Surrogate-model predictions for known or invented materials (not calculations)

[ML-r2SCAN with HSE06 band edges] HfAl₃/H-terminated diamond(100) (remark: this method failed a lab check): ΦBn = 4.9 eV
[ML-r2SCAN+rVV10] a-Sn₁₉.₄Si₉.₇W₃.₂O₆₇.₇ (remark: a learned potential made the glass): mass density (ρ) = 5.2 g cm⁻³
[ML-r2SCAN] monoclinic Zn₅Mg₄P₆ in P2₁, at 300 K: monoisotopic lattice thermal conductivity = 1.8 W/(m·K)
[ML-r2SCAN] (112̄0) rhombohedral Fe₈IrTi₃ surface in R3m: surface energy γ = 2.6 J/m²
[ML-r2SCAN with HSE06 band edges] CaBi2HfO6 in R3, Ca vacancy, in the growth that favours it most (remark: further charges may be stable): E_form (EF at midgap) = 0.0 eV
[ML-r2SCAN] FeRu/HfO₂ stack (remark: a learned potential made the glass): work of separation W_sep without relaxation = 2.1 J/m²
[ML-r2SCAN] orthorhombic NiYGe₃ in Cmmm: bulk resistivity at room temperature = 29 uOhm cm
[ML-r2SCAN] tetragonal SnAl₂CaO₆ in P4/n, at 300 K: monoisotopic lattice thermal conductivity = 7 W/(m·K)
[ML-r2SCAN+U] rhombohedral MnMg₂NbO₆ in R3: bulk modulus = 170 GPa
[ML-r2SCAN with HSE06 band edges] orthorhombic FeSi₂ in Cmce, point defect As_Si (remark: further charges may be stable): donor level (+/0) above Ev = 1.3 eV
[ML-r2SCAN+rVV10] amorphous tin-phosphorus-selenium (52 at.% Sn, 24 at.% P and 24 at.% Se) (remark: a learned potential made the glass): mass density (ρ) = 5.3 g cm⁻³
[ML-r2SCAN+rVV10] C2/m NbAs₂(201̄)/Pbcn W₂C(010) stack (remark: this method failed a lab check): work of interfacial separation = 3.3 J/m²
[ML-r2SCAN+rVV10 with HSE06 band edges] Fm3̄m Pd(111)/Fdd2 Au₂O₃(010) contact (remark: this method failed a lab check): ΦBn = 1.3 eV
[ML-r2SCAN] (0001) hexagonal V₄Ti₂C₅ surface in P6̄m2: surface energy γ = 2.9 J/m²
[ML-revTPSS] orthorhombic IrHfSi in Pnma: predicted bandgap = 0.0 eV
[ML-r2SCAN+rVV10] CuI(OH) in bilayer form (remark: this method failed a lab check): interlayer separation energy = 0.35 J/m²
[ML-r2SCAN] tetragonal ZnBa₃ in P4/mmm: unscreened plasma frequency = 2.7 eV
[ML-r2SCAN+rVV10] a-Ta₁₂.₈Zr₁₁.₄Mg₁₀.₄O₆₅.₃ (remark: a learned potential made the glass): Young's modulus = 117 GPa
[ML-r2SCAN] tetragonal Bi₃Rh₂Cu in P4̄m2: E_form = -0.1 eV/atom
[ML-HSE06] monoclinic MnKGeF₅ in C2/c: predicted bandgap = 4.9 eV
[ML-r2SCAN with HSE06 band edges] BeO in P42/mnm, F on O's site, in the growth that favours it most (remark: further charges may be stable): E_form (EF at midgap) = 0.6 eV
[ML-r2SCAN] orthorhombic MnMgHfSe₂O₂ in Imma, point defect V_Se⁰, Se-rich: formation enthalpy = 3.7 eV
[ML-r2SCAN+rVV10] Fd3̄m Ca₂Ta₂O₇(100)/P6₃mc InN(101̄0) stack (remark: this method failed a lab check): work of interfacial separation = 1.6 J/m²
[ML-r2SCAN with HSE06 band edges] RaGeF6 in R-3m, F vacancy (remark: further charges may be stable): acceptor level (0/-) above Ev = 5.8 eV